Source of all values: a machine-learned model estimating the named method's output, not calculations or measurements. Some random noise has been added.

System: magnesium fluoride (110) covered first with 12.6 atoms/nm² of C and then with nickel monoaluminide (110) (remark: not checked against measurements); functional: surrogate r2SCAN meta-GGA; interfacial work of separation: about 0.8 J/m².
Within surrogate r2SCAN meta-GGA, the bulk-to-interface transfer energy (dopant energy at the best interface site minus that in the semiconductor) for Sb on the Si sublattice where ytterbium meets silicon(110) (remark: an idealized interface) comes to about -1.70 eV.
Result for N on the Ge sublattice at the V$_3$Ge/germanium(110) interface (remark: an idealized interface), surrogate r2SCAN meta-GGA level, dopant segregation energy: -3.4 eV.
The binding energy (neutral defects, isolated defects minus complex) that surrogate HSE06 hybrid DFT assigns to the Se–Mg complex (SeGe–MgGe) in α-Ge is 2.7 eV.
Based on surrogate HSE06 hybrid DFT, the binding energy Eb (positive means attraction) for neutral pair from neutral constituents for Fe on Si's site next to Ru on Si's site in zinc-blende SiGe (F-43m, an ordered alloy) is estimated at 0.6 eV.
In the surrogate HSE06 hybrid DFT description of a pair made of substitutional La on the Mo site and Ta at an interstitial site (La(Mo)–Ta(i)) in 2H-MoS2 (P6_3/mmc, #194), the pair binding energy for neutral defects (positive if bound) is 1.90 eV.
The surrogate r2SCAN+rVV10 number for the relaxed work of separation (cost per unit area of detaching the film, with the impurity on the more favourable face) of AgMg(110) bonded to gallium nitride (10$\bar{1}$0) with 1.2e15 atoms/cm² of O in between (remark: this method failed its lab check) is 0.8 J/m².
For titanium nitride (110) covered first with 11.2 O atoms per square nanometre and then with molybdenum(110) (remark: this method has passed no lab check, and failed one on pairs that react), surrogate r2SCAN+rVV10 gives the work of separation after relaxation as about 2.8 J/m².
For the complex formed by an O vacancy and substitutional Ag on the Sr site in antiferrodistortive STO, the surrogate HSE06 hybrid DFT binding energy for neutral defects (> 0 is attractive) is 2.90 eV.
For the chromium(110)/lanthanum scandate (100) stack with C at an areal density of 8.7 nm^-2 between the layers (remark: not checked against measurements), the relaxed separation work (lower of the values for leaving the impurity on the film or on the substrate) at the surrogate r2SCAN meta-GGA level of theory is 0.90 J/m².
With the surrogate HSE06 hybrid DFT functional, the binding energy (positive if they attract) (between neutral defects) for a lithium–phosphorus defect pair (Li_i–P_O) in o-HfO2 (Pca21, no. 29) works out to about 2.8 eV.
This section concerns a Bi dopant on a Si site next to interstitial N (Bi_Si–N_i) in zinc-blende Si0.5Ge0.5 (an ordered alloy), whose binding energy for neutral pair from neutral constituents (positive = bound) in surrogate HSE06 hybrid DFT is 1.4 eV.
Surrogate HSE06 hybrid DFT sequential binding energy (energy with which the preformed neutral cluster holds one further neutral interstitial) for the complex formed when an extra N atom between lattice sites joins a cluster of three Se substituted next to a vacancy in Si: 1.65 eV.
Modelling a pair made of an interstitial Cl atom and As on the O site in baddeleyite (zirconium oxide) with surrogate HSE06 hybrid DFT, one finds that the E_bind (energy cost of separating the pair) for neutral pair from neutral constituents is 3.1 eV.
The entry for a single vanadium interstitial at the plane of contact between gadolinium disilicide (ThSi2 type) and silicon(110) (remark: an idealized interface) records the surrogate r2SCAN meta-GGA interface segregation energy as -2.2 eV.
The table lists the surrogate HSE06 hybrid DFT pair binding energy for neutral defects (> 0 is attractive) for the Pd–Hf complex (Pd_i–Hf_Sn) in α-tin(II) oxide as 0.9 eV.
Property: binding energy (positive if they attract) (between neutral defects); system: the chlorine-carbon pair (ClSi–CSi) in diamond cubic silicon; surrogate HSE06 hybrid DFT value: 1.4 eV.
Within the surrogate HSE06 hybrid DFT approximation, the E_bind (energy cost of separating the pair) for neutral pair from neutral constituents for the Na(Ge)-Co(i) associate in zinc-blende SiGe (atomically ordered alloy) takes the value 2.8 eV.
